Approximate values: calculated results with some random noise added.

The value we adopt for the approximate r2SCAN E(impurity in Si$_{0.75}$Ge$_{0.25}$) − E(impurity in Si) of aluminum occupying Ge or Si lattice sites at the interface of Si$_{0.75}$Ge$_{0.25}$ on (001)-oriented silicon (1.69×10¹⁴ per cm²) (remark: the alloy is an ordered stand-in) is about -0.28 eV.
The entry for yttrium in gold at 900 K records the approximate r2SCAN segregation energy at the most favorable site as about -0.84 eV.
The approximate r²SCAN (VASP, relaxed) result for the segregation energy ΔE$_{seg}$ vs. bulk of sample 10 of the contact of amorphous Ti$_{0.50}$(Si,Ge)0.50 on Si$_{0.5}$Ge$_{0.5}$ with Ge replaced by In at plane 3, site 3 (2 Ge and 2 Si neighbours) is about -0.43 eV.
The E$_{bind}$ for (C$_{O}$-Zn$_{Ga}$)$^{+5}$ from C$_{O}^{+4}$ + Zn$_{Ga}^{+1}$ (positive if bound) for the Zn–C complex (ZnGa–CO) in β-Ga$_2$O$_3$ (remark: the host may rearrange around C_O–Zn_Ga(+5); C_O–Zn_Ga(+5) may not be converged), according to approximate PBE0, is about 4.61 eV.
The E$_c$(GaS) - E$_c$(WSeTe) for the GaS/WSeTe vdW heterojunction, according to approximate r²SCAN+rVV10 with HSE06 band edges, is about -0.3 eV.
For the (0/+2) level relative to the valence band maximum for interstitial H next to interstitial H in beta-Si3N4 (P63/m), the approximate HSE06 value is about 1.30 eV.
Density functional theory with approximate HSE06 puts the E$_{bind}$ for neutral pair from neutral constituents (positive if bound) for the Sr–Sr complex (SrLa–SrLa) in A-type La$_2$O$_3$ (remark: the host may rearrange around Sr_La–Sr_La(0)) at about 1.7 eV.
Note that the approximate HSE06 (-1/0) level relative to the valence band maximum for Al on Ga's site next to Cd on Ga's site in wurtzite GaN (P63mc) is 0.5 eV.
Modelling an In$_{0.125}$Ga$_{0.875}$As$_{0.0625}$Sb$_{0.9375}$/GaSb heterostructure, (110) orientation, at the in-plane lattice constant of GaSb with approximate HSE06 + SOC, one finds that the E$_c$(GaSb) - E$_c$(In$_{0.125}$Ga$_{0.875}$As$_{0.0625}$Sb$_{0.9375}$) is about 0.18 eV.
The approximate HSE06 value of the metastable (-4/-3) level relative to the valence band maximum for Sn on Si's site next to a vacancy of Si in α-quartz SiO2 (P3221) (remark: Sn_Si–v_Si(-4) may not be converged; Sn_Si–v_Si can rearrange into a lower defect) is about 5.1 eV.
The E$_v$(Al$_{0.3125}$Ga$_{0.6875}$Sb) - E$_v$(Al$_{0.4375}$Ga$_{0.5625}$Sb) for Al0.3125Ga0.6875Sb/Al0.4375Ga0.5625Sb on Al0.4375Ga0.5625Sb(001), according to approximate HSE06 + SOC, is 0.1 eV.
The approximate HSE06 prediction for the 3D migration energy barrier E$_m$ of diffusion of the Cl$_{O}$-V$_{O}$ complex in anatase O$_2$Ti (charge state +3) (remark: The r2SCAN search in 96 sites also met a path whose top is at only about 1.5 eV) is about 1.33 eV.
Within the approximate r²SCAN+rVV10 with HSE06 band edges approximation, the E$_c$(Na$_2$O) - E$_c$(GeTe) for the antifluorite Na$_2$O(111)/rhombohedral GeTe(11$\bar{2}$0) heterojunction takes the value 2.76 eV.
The approximate r2SCAN (0/+1) level relative to the valence band maximum for the H–Y complex (H$_{i}$–Y$_{Ge}$) in hexagonal GeO$_2$ is about 0.94 eV.
The E$_{bind}$ for E$_F$ at the CBM (positive if bound) for the Ti–P complex (TiSi–PC) in 4H-CSi, according to approximate HSE06, is 0.88 eV.
